Output of a DFT surrogate for real and hypothetical materials (not calculations):

Within ML-DFT (r2SCAN), Sc6Cr5Ir [Immm] is found to have an absorptive part of the interband relative permittivity at 2 eV of 14.6.

Within ML-DFT (r2SCAN), tetragonal AgIrCuSi2 [I-4m2] is found to have an absorptive part of the interband relative permittivity at 2 eV of 14.9.

Within ML-DFT (r2SCAN), orthorhombic Ag3Zn2 [Immm] is found to have an absorptive part of the interband relative permittivity at 2 eV of 5.52.

tetragonal SrAg2Bi2 [I4/mmm] was studied in ML-DFT (r2SCAN), where its absorptive part of the interband relative permittivity at 2 eV equals 13.5.

cubic SnBi [F-43m] was studied in ML-r2SCAN+rVV10, where its absorptive part of the interband relative permittivity at 2 eV equals 10.3.

Within ML-DFT (r2SCAN), monoclinic Li2Cu3Y2 [C2/m] is found to have an absorptive part of the interband relative permittivity at 2 eV of 9.7.

orthorhombic SrZnPt4 [Cmcm] was studied in ML-DFT (r2SCAN), where its absorptive part of the interband relative permittivity at 2 eV equals 21.3.

trigonal Ir2PdSb6 [P-3m1] was studied in ML-DFT (r2SCAN), where its absorptive part of the interband relative permittivity at 2 eV equals 21.6.

Within ML-DFT (r2SCAN), Y3Ir2Al3 [Cmcm] is found to have an absorptive part of the interband relative permittivity at 2 eV of 15.0.

Within ML-DFT (r2SCAN), monoclinic Sc8Al2Ge [C2/m] is found to have an absorptive part of the interband relative permittivity at 2 eV of 18.0.

Ca2Au2Ag [Immm] was studied in ML-DFT (r2SCAN), where its absorptive part of the interband relative permittivity at 2 eV equals 8.3.

Within ML-DFT (r2SCAN), orthorhombic LaAu2In [Pnma] is found to have an absorptive part of the interband relative permittivity at 2 eV of 18.4.

Within ML-DFT (r2SCAN), tetragonal Au5CdSi [P4/mmm] is found to have an absorptive part of the interband relative permittivity at 2 eV of 10.2.

tetragonal Ca5Ag2Hf [I4/mcm] was studied in ML-DFT (r2SCAN), where its absorptive part of the interband relative permittivity at 2 eV equals 10.2.

hexagonal Bi3OTe3 [P63/m] was studied in ML-r2SCAN+rVV10, where its absorptive part of the interband relative permittivity at 2 eV equals 20.2.

Within ML-DFT (r2SCAN), hexagonal V6CrTe2 [P-62m] is found to have an absorptive part of the interband relative permittivity at 2 eV of 26.3.

La11In2AgIr5Au [P321] was studied in ML-DFT (r2SCAN), where its absorptive part of the interband relative permittivity at 2 eV equals 13.7.

Within ML-DFT (r2SCAN), tetragonal La3Au [P4/mmm] is found to have an absorptive part of the interband relative permittivity at 2 eV of 20.1.

orthorhombic Ga2Ge2Sb3 [Pnma] was studied in ML-DFT (r2SCAN), where its absorptive part of the interband relative permittivity at 2 eV equals 23.2.

triclinic Pd4Ni4Mg [P-1] was studied in ML-DFT (r2SCAN), where its absorptive part of the interband relative permittivity at 2 eV equals 18.2.

Within ML-DFT (r2SCAN), orthorhombic Zr2Co2Al [Amm2] is found to have an absorptive part of the interband relative permittivity at 2 eV of 25.6.

tetragonal Ba2Al3CuSn4 [P-4m2] was studied in ML-DFT (r2SCAN), where its absorptive part of the interband relative permittivity at 2 eV equals 24.2.

orthorhombic Zr2Sn3Rh2 [Cmmm] was studied in ML-DFT (r2SCAN), where its absorptive part of the interband relative permittivity at 2 eV equals 23.4.

tetragonal SrCaMnZn2Ir [P4/nmm] was studied in ML-DFT (r2SCAN), where its absorptive part of the interband relative permittivity at 2 eV equals 14.1.

WV2As [C2/m] was studied in ML-DFT (r2SCAN), where its absorptive part of the interband relative permittivity at 2 eV equals 27.0.

tetragonal Zr3Mo2Co2Si2 [P4/nmm] was studied in ML-DFT (r2SCAN), where its absorptive part of the interband relative permittivity at 2 eV equals 25.5.

Within ML-DFT (r2SCAN), BaCaSn2 [Pmc21] is found to have an absorptive part of the interband relative permittivity at 2 eV of 17.4.

monoclinic Y6Ge2BiTe3 [C2/m] was studied in ML-r2SCAN+rVV10, where its absorptive part of the interband relative permittivity at 2 eV equals 10.9.

Within ML-DFT (r2SCAN), monoclinic Zr6C2NS3 [C2/m] is found to have an absorptive part of the interband relative permittivity at 2 eV of 12.1.

tetragonal Sr2Rh [I4/mcm] was studied in ML-DFT (r2SCAN), where its absorptive part of the interband relative permittivity at 2 eV equals 11.8.

Within ML-DFT (r2SCAN), tetragonal Sr2Mn3V2Ge4Ru3 [P-4m2] is found to have an absorptive part of the interband relative permittivity at 2 eV of 18.8.

tetragonal TeZn2GaIr [I-4m2] was studied in ML-DFT (r2SCAN), where its absorptive part of the interband relative permittivity at 2 eV equals 14.5.